crystal & space group & system & theory & remark & result \\
\hline
hexagonal Re (0001)/tetragonal Bi₂O₂Te (103) Schottky contact & - & - & ML-r²SCAN+rVV10 with HSE06 band edges & this method failed a lab check & n-SBH -0.5 eV \\
SrFeGa3 & Pm-3m & (110) surface & ML-r2SCAN & - & work function 3.6 eV \\
Rh₃Bi₁₄ & Fddd, no. 70 & - & ML-r2SCAN & - & electron-phonon resistivity at 300 K 158 μΩ cm \\
In₄Ni₃Sn₈S₂₁ & Immm, no. 71 & - & ML-r2SCAN & - & bulk modulus B 66 GPa \\
glassy Fe₅₀Co₁₆B₂₁W₁₃ & - & - & ML-r2SCAN & a learned potential made the glass & mass density 9.7 g/cm^3 \\
TmAl3Si3 & R-3 & - & ML-r2SCAN & - & G-modulus 50 GPa \\
66ZrO₂–34TiO₂ glass (mol%) & - & - & ML-r²SCAN+rVV10 & a learned potential made the glass & elastic modulus 136 GPa \\
AgPdSn & P21/c & - & ML-HSE06 & - & predicted band gap 0.0 eV \\
Cu alloyed with Tc (T = 750 K) & - & - & ML-r2SCAN & - & intergranular segregation free energy -0.3 eV \\
(110)-oriented Gd₄Co₇Sn₂As₁₄S₈ surface & C2/m, no. 12 & - & ML-r2SCAN & - & work function 4.6 eV \\
Si₃₆C₃₉H₂₅ glass (density 2.448 g/cm³) & - & - & ML-r²SCAN+rVV10 & a learned potential made the glass & formation energy per atom (E_form) 0.1 eV per atom \\
CuMn2N4 & Immm & (001) surface & ML-r2SCAN & - & E_surf 0.8 J/m2 \\
Be₂Ge₂Sb₃P & C2, no. 5 & neutral antimony monovacancy, Sb-rich chemical potentials & ML-r2SCAN & - & ΔEf 2.3 eV \\
MgSn₂Sb₂ & P6₃/mmc, no. 194 & - & ML-r²SCAN+rVV10 & - & heat of formation -0.1 eV per atom \\
(100)-oriented ScNbN surface & P4/nmm, no. 129 & - & ML-r2SCAN & - & work function 3.1 eV \\
(001)-oriented InB₅O₈(OH)₂ surface & C2, no. 5 & from the bulk band edges & ML-r2SCAN & - & valence band maximum below the vacuum level 8.0 eV \\
stack of two Nb₂Te monolayers & - & - & ML-r²SCAN+rVV10 & this method failed a lab check & work of separation W_sep 0.52 J/m2 \\
Ge₃Si₁₃ & P1, no. 1 & substitutional sodium impurity at the germanium site, growth conditions most conducive to defect formation & ML-r²SCAN with HSE06 band edges & further charges may be stable & defect formation energy E^f for a mid-gap Fermi level 3.0 eV \\
57.8HfO₂–15.6Al₂O₃–26.6ZrO₂ glass (mol%) & - & - & ML-r2SCAN & a learned potential made the glass & εs 18 \\
(112̄2)-oriented CdCoPuO₆ surface & P3̄1c, no. 163 & - & ML-r²SCAN+U & - & E_surf 0.9 J/m2 \\
TeO₃ & C2, no. 5 & - & ML-r2SCAN & - & predicted band gap 1.9 eV \\
Al35Si2P35 & P3m1 & Al on Si's site & ML-r²SCAN with HSE06 band edges & further charges may be stable & ε(1+/0) − Ev 0.2 eV \\
(011)-oriented Ba₂Ca₂AsPH₂ surface & P2₁, no. 4 & - & ML-r²SCAN+rVV10 & - & E_surf 0.7 J/m2 \\
film of orthorhombic SiSe₂ (100) on tetragonal AgAlTe₂ (101), fit 2 & - & - & ML-r²SCAN+rVV10 & this method failed a lab check & W_sep 0.1 J/m2 \\
InAl₂As₃ & Cc, no. 9 & substitutional silicon impurity at the aluminum site & ML-HSE06 & further charges may be stable & ε(1+/0) − Ev 2.0 eV \\
Tb on 6H-SiC(0001) & - & - & ML-r²SCAN with HSE06 band edges & this method failed a lab check; 4f levels left out & n-SBH 0.9 eV \\
Li2Pd13 & P-1 & (2-10) surface & ML-RPBE & - & RPBE-calculated nitrogen adsorption energy ΔE_N* 0.4 eV \\
crystalline WZrC₂ in contact with amorphous HfSiO₄, interfacial oxygen 4.5 nm⁻² & - & - & ML-r2SCAN & a learned potential made the glass & unrelaxed W_sep 1.8 J/m2 \\
Tl in hcp Co at 850 K & - & - & ML-r2SCAN & - & intergranular segregation free energy -0.8 eV \\
NiGaZn & Fm3̄m, no. 225 & neutral nickel monovacancy, Ni-rich chemical potentials & ML-r2SCAN & - & ΔEf 0.9 eV \\
(101)-oriented Ti₅CrN₃ surface & C2/m, no. 12 & - & ML-r2SCAN & - & work function 3.6 eV \\
C₁₃H₁₉Cl₂NO & P1̄, no. 2 & - & ML-r2SCAN & - & effective mass of electrons 7 m_0 \\